# ML estimates (not calculations)

Formula  Theory  Result
Pb(111)–1L-GeS interface  ML-r²SCAN+rVV10  work of adhesion W_adh for rigid separation 0.45 J m⁻²
melt-quenched amorphous Si0.52Ta0.48O1.52N0.48  an ML model of a learned potential  mass density ρ_m 4.92 g/cm³